Crystal; Space group; Functional; Electronic density of states N(EF) with SO coupling [per eV per atom]
MnTi2V2; I4/mmm; ML-DFT-r2SCAN; 1.06
AuBaInPd7Sn2; Cmcm; ML-DFT-r2SCAN; 0.355
Ni4Yb3Zn2; C2/m; ML-DFT-r2SCAN; 1.68
Cu3Li2Zn; R-3m; ML-DFT-r2SCAN; 0.327
In2Nb4ScZr3; C2/m; ML-DFT-r2SCAN; 0.95
AlSrTa; Pmmn; ML-DFT-r2SCAN; 0.587
PdPt2Sb4; C2/m; ML-DFT-r2SCAN; 0.348
AuScSiZn3; P6/mmm; ML-DFT-r2SCAN; 0.275
Pt2SrY2; P4/mbm; ML-DFT-r2SCAN; 0.76
AlGe5Pt4; P-1; ML-DFT-r2SCAN; 0.230
CaCu6Sc3Ti2; I4/mmm; ML-DFT-r2SCAN; 0.640
Ag12FeY3; P4/mmm; ML-DFT-r2SCAN; 0.426